Machine-learning estimates, not calculations

the Ni(001)–Ru-terminated RuSi(111) (caesium chloride structure) interface was studied in ML-r2SCAN+rVV10 (remark: this method has passed no lab check, and failed one on pairs that react), where its interface separation energy equals 3.92 J m⁻². Fm-3m CrN(100) on R-3m B(10-11) was studied in ML-r2SCAN+rVV10, where its work of separation per unit area equals 2.71 J m⁻². ZrO2(110) (P21/c) covered by AlO2H(100) (Pnma) was studied in ML-r2SCAN+rVV10, where its work of separation per unit area equals 1.03 J m⁻². Ca3PN(100) (Pm-3m) covered by CdTe(100) (F-43m) was studied in ML-r2SCAN+rVV10, where its work of separation per unit area equals 1.1 J m⁻². Os(10-11) (P63/mmc) covered by Zr(0001) (P63/mmc) was studied in ML-r2SCAN+rVV10, where its work of separation per unit area equals 5.8 J m⁻². Within ML-r2SCAN+rVV10, NbIr(110) (P4/mmm) covered by Ti8C5(01-12) (R-3m) is found to have a work of separation per unit area of 4.25 J m⁻². Within ML-r2SCAN+rVV10, YI3(0001) (R-3) covered by Zr(0001) (P63/mmc) (remark: this method failed a lab check: work of separation) is found to have a work of separation per unit area of 0.61 J m⁻². HfZrO4(001) (P21) [ferroelectric hafnia (100)] covered by Sr3SiO(010) (Pnma) was studied in ML-r2SCAN+rVV10, where its work of separation per unit area equals 1.6 J m⁻².